Properties predicted by machine learning for possibly hypothetical materials (not calculations)

Ir (111)/MoN (101̄1) (δ-MoN type) | ML-r2SCAN+rVV10 (remark: this method failed a lab check) | work of separation 4.08 J/m²
CuAu(101) on YOF(0001) (rhombohedral oxyfluoride structure) | ML-r2SCAN+rVV10 (remark: this method failed a lab check) | work of separation 0.46 J/m²